Surrogate-model predictions

the NiAs-type RhTe(101̄0)/cubic AgBr(100) interface was studied in estimated r2SCAN+rVV10 (remark: this method failed a lab check: work of separation), where its work of separation equals 0.4 J/m².
Within estimated r2SCAN+rVV10, the cubic ThN(111)/hexagonal Mg(0001) interface is found to have a work of separation of 1.72 J/m².
Fm-3m Li3Sb(111) on I4/mmm Ca4As2O(101) was studied in estimated r2SCAN+rVV10, where its work of separation equals 1.03 J/m².
the cubic SrTl(110)/rhombohedral NaYS₂(101̄4) interface was studied in estimated r2SCAN+rVV10 (remark: this method failed a lab check: work of separation), where its work of separation equals 0.69 J/m².
the rock-salt TbAs(100)/hexagonal MoC(112̄0) interface was studied in estimated r2SCAN+rVV10, where its work of separation equals 2.28 J/m².
La(111) on NbSi2(0001) (C40 structure) was studied in estimated r2SCAN+rVV10 (remark: this method has passed no lab check, and failed one on pairs that react), where its work of separation equals 2.87 J/m².
the cubic Ag₃PO₄(100)/tetragonal SnF₄(001) interface was studied in estimated r2SCAN+rVV10, where its work of separation equals 0.45 J/m².
Within estimated r2SCAN+rVV10, the half-Heusler LiZnP(110)/orthorhombic RuP₂(101) interface is found to have a work of separation of 1.48 J/m².
Fm-3m Al(110) on Immm V3B4(001) was studied in estimated r2SCAN+rVV10, where its work of separation equals 3.89 J/m².
Within estimated r2SCAN+rVV10, I41/a SrMoO4(112) on I4/mcm Ba3SiO5(112) is found to have a work of separation of 0.61 J/m².
Within estimated r2SCAN+rVV10, the hexagonal Mg(101̄0)/cubic CoSi(111) interface is found to have a work of separation of 2.72 J/m².
the hexagonal Tc(101̄0)/tetragonal AgAlSe₂(110) interface was studied in estimated r2SCAN+rVV10 (remark: this method failed a lab check: work of separation), where its work of separation equals 2.15 J/m².
Within estimated r2SCAN+rVV10, Ni(001) on Mo-terminated Mo₃Si(001) (A15 structure) (remark: this method has passed no lab check, and failed one on pairs that react) is found to have a work of separation of 4.14 J/m².
the D03 LaMg₃(100)/cubic YMg(100) interface was studied in estimated r2SCAN+rVV10, where its work of separation equals 2.24 J/m².
P63/mmc Nb2AlC(0001) on P43212 ZnP2(001) was studied in estimated r2SCAN+rVV10 (remark: this method failed a lab check: work of separation), where its work of separation equals 2.48 J/m².
the B2 VTc(110)/rhombohedral KTbS₂(101̄4) interface was studied in estimated r2SCAN+rVV10 (remark: this method failed a lab check: work of separation), where its work of separation equals 1.87 J/m².
Within estimated r2SCAN+rVV10, the monoclinic TaSe₃(001)/cubic Cs₂PbCl₆(111) interface (remark: this method failed a lab check: work of separation) is found to have a work of separation of 0.19 J/m².
In(101) on V-terminated V₂AlC(0001) (211 MAX structure) was studied in estimated r2SCAN+rVV10 (remark: this method has passed no lab check, and failed one on pairs that react), where its work of separation equals 3.12 J/m².
Within estimated r2SCAN+rVV10, P-3m1 MgBe2N2(10-11) on Amm2 BaTiO3(010) is found to have a work of separation of 0.8 J/m².
the fluorite-type PtIn₂(110)/trigonal SiTe₂(011̄1) interface was studied in estimated r2SCAN+rVV10, where its work of separation equals 0.98 J/m².
Within estimated r2SCAN+rVV10, the cubic Sc₄C₃(100)/cubic KCl(100) interface is found to have a work of separation of 0.46 J/m².
Within estimated r2SCAN+rVV10, the monoclinic Ta₂Te₃(201̄)/hexagonal TaSi₂(101̄1) interface is found to have a work of separation of 0.78 J/m².
Within estimated r2SCAN+rVV10, P63/mmc Cr2AlC(10-10) on Pm-3m SrTl(110) is found to have a work of separation of 1.49 J/m².
the tetragonal TiH₂(101)/1:2 ordered perovskite Ba₃MgNb₂O₉(011̄1) interface was studied in estimated r2SCAN+rVV10 (remark: this method failed a lab check: work of separation), where its work of separation equals 1.17 J/m².
Within estimated r2SCAN+rVV10, the cubic Co₂MnGa(100)/trigonal Sc₂C(0001) interface is found to have a work of separation of 3.81 J/m².
the orthorhombic W₂C(101)/tetragonal PdSe(100) interface was studied in estimated r2SCAN+rVV10 (remark: this method failed a lab check: work of separation), where its work of separation equals 3.48 J/m².
Within estimated r2SCAN+rVV10, the body-centered tetragonal In(101)/rhombohedral ScBO₃(101̄4) interface (remark: this method failed a lab check: work of separation) is found to have a work of separation of 0.41 J/m².
P6222 TaGe2(10-10) on Fd-3m ZnAl2S4(110) was studied in estimated r2SCAN+rVV10 (remark: this method failed a lab check: work of separation), where its work of separation equals 1.35 J/m².
Within estimated r2SCAN+rVV10, Fm-3m Ir(100) on Im-3m Na(110) is found to have a work of separation of 1.98 J/m².
Ti(0001) on PtCoO₂(112̄0) (delafossite structure) was studied in estimated r2SCAN+rVV10 (remark: this method has passed no lab check, and failed one on pairs that react), where its work of separation equals 5.2 J/m².
Within estimated r2SCAN+rVV10, the bcc Mo(110)/tetragonal Hf₂Si(001) interface is found to have a work of separation of 4.63 J/m².
Within estimated r2SCAN+rVV10, W(110) on Pt-ended PtCoO2(0001) (delafossite structure) (remark: this method has passed no lab check, and failed one on pairs that react) is found to have a work of separation of 6.87 J/m².